Learned estimates of DFT results (not first-principles results):

[ML-r²SCAN+D3] amorphous Si22Se78 (remark: a learned potential made the glass): formation energy E_f = -0.23 eV atom⁻¹
[ML-r²SCAN+D3] amorphous Ge22Te69Se9 (remark: a learned potential made the glass): formation energy E_f = 0.05 eV atom⁻¹